{"compound": "I4_1/a HfGeO4(001) with a P6_3/mmc Re(10-10) overlayer", "method": "ML-r2SCAN+rVV10 with HSE06 band edges", "remark": "this method failed a lab check", "φ_Bn [eV]": 1.81}
{"compound": "Pm-3m SrTiO3(110) with a Pm-3n Nb3Ge(111) overlayer", "method": "ML-r2SCAN+rVV10 with HSE06 band edges", "remark": "this method failed a lab check", "φ_Bn [eV]": 0.08}
{"compound": "Fd-3m C(110) with a P6/mmm TaB2(0001) overlayer, coincidence cell 2", "method": "ML-r2SCAN+rVV10 with HSE06 band edges", "remark": "this method failed a lab check", "φ_Bn [eV]": 4.41}
{"compound": "P4/mmm FePt(001) on P-4m2 Ga2AsP(100) [zincblende (110)]", "method": "ML-r2SCAN+rVV10 with HSE06 band edges", "remark": "this method failed a lab check", "φ_Bn [eV]": 0.99}
{"compound": "P4_2/mnm ZnF2(100) with a P6/mmm TaB2(10-11) overlayer", "method": "ML-r2SCAN+rVV10 with HSE06 band edges", "remark": "this method failed a lab check", "φ_Bn [eV]": 1.35}
{"compound": "I4_1/amd HfSiO4(110) with an Ibam V6Si5(010) overlayer, coincidence cell 2", "method": "ML-r2SCAN+rVV10 with HSE06 band edges", "remark": "this method failed a lab check", "φ_Bn [eV]": 2.27}
{"compound": "R-3m NaHF2(01-12) with a Fm-3m CoSi2(110) overlayer", "method": "ML-r2SCAN+rVV10 with HSE06 band edges", "remark": "this method failed a lab check", "φ_Bn [eV]": 3.57}
{"compound": "P-4m2 AlInP2(100) [zincblende (110)] with a Fd-3m NdPt2(100) overlayer", "method": "ML-r2SCAN+rVV10 with HSE06 band edges", "remark": "this method failed a lab check; 4f levels left out", "φ_Bn [eV]": 1.08}
{"compound": "P-3m1 HfS2(0001) with a P-6m2 NbN(10-10) overlayer", "method": "ML-r2SCAN+rVV10 with HSE06 band edges", "remark": "this method failed a lab check", "φ_Bn [eV]": 0.76}
{"compound": "I4/mmm Sr2ZnN2(001) with a P4_2/mnm IrO2(110) overlayer", "method": "ML-r2SCAN+rVV10 with HSE06 band edges", "remark": "this method failed a lab check", "φ_Bn [eV]": 1.19}
{"compound": "P3_121 AlAsO4(01-12) with a Fd-3m LaMg2(111) overlayer", "method": "ML-r2SCAN+rVV10 with HSE06 band edges", "remark": "this method failed a lab check", "φ_Bn [eV]": 0.66}
{"compound": "P4/mmm MnPt(110) on C2/m BiSe2(100)", "method": "ML-r2SCAN+rVV10 with HSE06 band edges", "remark": "this method failed a lab check", "φ_Bn [eV]": 0.49}
{"compound": "Cmcm Ca3VN3(010) with a Fm-3m Ag(111) overlayer", "method": "ML-r2SCAN+rVV10 with HSE06 band edges", "remark": "this method failed a lab check", "φ_Bn [eV]": 1.26}
{"compound": "Im-3m Fe(100) on Fm-3m Li3Sb(111)", "method": "ML-r2SCAN+rVV10 with HSE06 band edges", "remark": "this method failed a lab check", "φ_Bn [eV]": 0.28}
{"compound": "F-43m TaRuSb(110) with a Fm-3m Au(111) overlayer", "method": "ML-r2SCAN+rVV10 with HSE06 band edges", "remark": "this method failed a lab check", "φ_Bn [eV]": 0.65}
{"compound": "I4_1/amd ThSiO4(100) with a Pmmn CuTe(001) overlayer", "method": "ML-r2SCAN+rVV10 with HSE06 band edges", "remark": "this method failed a lab check", "φ_Bn [eV]": 3.44}
{"compound": "P6_3/mmc MoS2(0001) with a P6_3/mmc NbSe2(0001) overlayer", "method": "ML-r2SCAN+rVV10 with HSE06 band edges", "remark": "this method failed a lab check", "φ_Bn [eV]": 1.15}
{"compound": "P4_12_12 SiO2(001) with an Imm2 Cu2SnTe3(010) overlayer", "method": "ML-r2SCAN+rVV10 with HSE06 band edges", "remark": "this method failed a lab check", "φ_Bn [eV]": 3.37}
{"compound": "P4132 Ta3Al2C(100) on P42/mnm ZnSb2O6(100)", "method": "ML-r2SCAN+rVV10 with HSE06 band edges", "remark": "this method failed a lab check", "φ_Bn [eV]": -0.51}
{"compound": "Fm-3m MgS(100) with a Fm-3m Au(110) overlayer", "method": "ML-r2SCAN+rVV10 with HSE06 band edges", "remark": "this method failed a lab check", "φ_Bn [eV]": 1.75}
{"compound": "P6/mmm SrAg5(11-21) on P42/mnm SnO2(101)", "method": "ML-r2SCAN+rVV10 with HSE06 band edges", "remark": "this method failed a lab check", "φ_Bn [eV]": -0.14}
{"compound": "P63/mmc Re(10-10) on F-43m AlAs(110)", "method": "ML-r2SCAN+rVV10 with HSE06 band edges", "remark": "this method failed a lab check", "φ_Bn [eV]": 0.71}
{"compound": "Pmn2_1 Te2SO7(010) with an Im-3m Mo(110) overlayer", "method": "ML-r2SCAN+rVV10 with HSE06 band edges", "remark": "this method failed a lab check", "φ_Bn [eV]": 1.97}
{"compound": "Pm-3m CsPbCl3(110) with a Cmcm Y3Ge4(001) overlayer", "method": "ML-r2SCAN+rVV10 with HSE06 band edges", "remark": "this method failed a lab check", "φ_Bn [eV]": 0.32}
{"compound": "P213 CoSi(110) on P63mc GaN(10-10)", "method": "ML-r2SCAN+rVV10 with HSE06 band edges", "remark": "this method failed a lab check", "φ_Bn [eV]": 1.06}
{"compound": "F-43m BN(110) with an I4/mmm MoSi2(001) overlayer", "method": "ML-r2SCAN+rVV10 with HSE06 band edges", "remark": "this method failed a lab check", "φ_Bn [eV]": 2.85}
{"compound": "I4_1/a NbO2(101) with a P6_3/mmc TiSe(10-10) overlayer", "method": "ML-r2SCAN+rVV10 with HSE06 band edges", "remark": "this method failed a lab check", "φ_Bn [eV]": 0.42}
{"compound": "Fm-3m SrF2(111) with a C2/m CuAl(001) overlayer", "method": "ML-r2SCAN+rVV10 with HSE06 band edges", "remark": "this method failed a lab check", "φ_Bn [eV]": 2.39}
{"compound": "R3m InSe(0001) with a Cmcm Fe3Al2Si4(010) overlayer", "method": "ML-r2SCAN+rVV10 with HSE06 band edges", "remark": "this method failed a lab check", "φ_Bn [eV]": 0.18}
{"compound": "R-3m Bi2GeTe4(0001) with a Fm-3m Ir(111) overlayer", "method": "ML-r2SCAN+rVV10 with HSE06 band edges", "remark": "this method failed a lab check", "φ_Bn [eV]": -0.32}
{"compound": "Fd-3m LiGa(111) on Fm-3m MgO(100), fit 2", "method": "ML-r2SCAN+rVV10 with HSE06 band edges", "remark": "this method failed a lab check", "φ_Bn [eV]": 2.69}
{"compound": "F-43m CdTe(110) with a P6/mmm VB2(10-12) overlayer", "method": "ML-r2SCAN+rVV10 with HSE06 band edges", "remark": "this method failed a lab check", "φ_Bn [eV]": 0.05}